Estimates for ideal, clean interfaces

ML-predicted r2SCAN+rVV10 predicts that CaCu5-type YCo$_5$(0001) covered by monoclinic Cu$_6$Sn$_5$(110) has a work of separation of 3.19 J/m².
ML-predicted r2SCAN+rVV10 predicts that P63/mmc AuSn(0001) on Pm-3n V3Si(111) has a work of separation of 3.31 J/m².
ML-predicted r2SCAN+rVV10 predicts that tetragonal KInTe$_2$(110) covered by orthorhombic Ta$_5$B$_6$(010) (remark: this method failed a lab check: work of separation) has a work of separation of 1.54 J/m².
ML-predicted r2SCAN+rVV10 predicts that P4/mmm TiAlN2(001) [rock salt (100)] on I4/m Nb5Te4(110) has a work of separation of 1.04 J/m².